Estimates, from a fitted model

Columns: ML-estimated band gap [electron volts]; ML-estimated energy of formation [eV/atom]; ML-estimated shear modulus [GPa]; ML-estimated bulk modulus [GPa]; ML-estimated Debye temperature [K]
HoSc(FeO3)2: 1.9 -2.8 80 180 526
Rb3Ag2Sn3BiS10: 1.8 -0.72 12 24.9 182
Er3Li5Cr2S10: 1.8 -1.7 38 57 338
CsBe2B3O7: 7.6 -2.8 36 50.1 464
RbBiS0.8Se1.2: 1.0 -0.79 19 35.9 187
InCuPbSe4: 0.8 -0.43 16 33.7 175
Ag3SBr0.89I0.11: 1.1 -0.24 10 44.3 140
SnAu2O3F2: 1.8 -1.1 31 88 237
Al2Fe (Fddd): 0.20 -0.30 90 136 595
KCr2I5O16: 2.5 -0.9 22 35.6 267
LaCrY8Ru6O27: 0.8 -2.7 71 177 475
Rb2SiTe3: 1.8 -0.8 6.5 13.0 125
BaBiAlO6 (P-31m): 2.7 -2.1 38 85 325
Cr0.08Ge0.92O2: 4.1 -2.0 52 96 484
LaCrI5O16: 3.0 -1.0 21 41.2 251
KBaSmSe3 (Cmcm): 2.8 -2.1 20 34.0 202
Li3CeBr6: 3.4 -2.0 11 22.4 191
MgSb2F12 (magnesium hexafluoroantimonate) (P-1): 6.7 -2.6 19 21.2 284
HfS1.8Se0.2: 1.6 -1.7 27 40.7 230
K2Ta4S11: 1.3 -1.2 18 32.5 193
Li3B0.96Tm0.04S3: 3.9 -1.2 14 24.6 335
Co2AsClTe4: 0.53 -0.31 24 46.6 213
ordered Hg0.5Cd0.5S: 1.6 -0.48 16 56 179
Ba2GeH4O6: 4.9 -2.0 22 50 318